1. junction between AlGaSb (Al fraction 0.875) and Hg0.3125Cd0.0625Mg0.625S0.3125Se0.6875, coherently strained to (110)-oriented InP0.5Sb0.5: ML-HSE06+SOC predicted first layer's gap 1.45 eV
2. TiTa2Zr2B6 [Cmmm]: ML-DFT (r2SCAN) lowest plasmon 21.8 eV
3. HfCoRuAl [F-43m]: ML-DFT (r2SCAN) reflectance (550 nm) 45.5 %
4. ZrPtCu [Imma]: ML-DFT (r2SCAN) interband ε2 (0.75 eV) 52
5. Cu2HfRuO6 [Fm-3m]: ML-DFT (r2SCAN) resistivity times mean free path 31.1 ×10⁻¹⁶ Ω m²
6. Ti3MnSb2(PO4)6 [R3]: ML-r²SCAN+U gap slope with pressure -13 meV/GPa
7. Ca4N3S [P63/mmc]: ML-DFT (r2SCAN) width of hyperbolic range 0.389 eV
8. La4N2S3 [C2/c], F atom occupying a S lattice site: ML-hybrid DFT (HSE06) (remark: further charges may be stable) transition level below conduction band (+1/0) 0.01 eV